Estimates, from a fitted model

# ML-estimated volume per atom [Å³]; ML-estimated bulk modulus [gigapascals]; ML-estimated thermal conductivity κ [W/(m K)]
SrYCuS3 is 21.6 62 1.68
Gd2C3 (P-3m1) is 14.44 119 4.74
HoGe2Ru3 is 16.07 185 9.9
KZn2CdSb2O6F (P-31c) is 16.34 51 1.14
InCl₂ (indium chloride) is 29.2 16.3 1.24
RbLi₂(BrO₃)₃ is 15.25 22.4 1.02
Ca₀.₉₅Ba₀.₀₅Bi₂Se₄ (calcium barium bismuth selenide) is 28.1 43.2 0.81
ErFe11GeH is 12.47 143 8.4
Sr₂MgTeO₆ is 12.38 140 3.50
Cr₂AgBiTe₂O₃ is 16.91 76 1.34
K3V5Mo6O28 is 15.29 29.8 2.48
Ni2C11 is 8.53 184 45.8
PrAs3O9 is 13.37 82 3.14
rhombohedral Cs₂Zr₇Cl₁₈ (cesium zirconium chloride) (#148) is 25.8 24.0 1.34
Cu3Bi2O6 is 13.30 71 2.47
Sr₂GeN₂O₈ is 13.30 55 1.37
InH₄C₄Se₂Br₃ is 19.21 10.0 1.38
Ti2Al6Si2O17 is 10.69 162 4.76
P₅Nd₄Si₄O₂₂ is 12.39 102 2.97
CrH₅C₈Se₄ is 15.62 12.4 3.02
RhSn₅ intermetallic is 23.4 77 14.8
MnCu6H10N8O is 10.05 36.8 2.19
Dy₄Ge₂Se₃O₇ is 15.69 112 2.21
Li2CrH2Cl5O is 17.16 22.7 1.06
RbLa3Cr3HgSb10 is 27.4 56 1.85
NaGa(TiO₃)₂ is 11.48 123 3.18
Co₂Te₂Ir₇ is 15.64 172 9.6
MgPt₅Si (magnesium platinum silicide) is 14.97 212 29.1
Li2Mn3Te3O16 is 10.62 116 4.29
Sb2MoH8O12 (Pnma) is 10.52 28.7 1.57
K7Fe3O8 (P-1) is 17.74 45.1 1.97
SrTm₆Ge₇O₂₄ is 13.20 138 3.03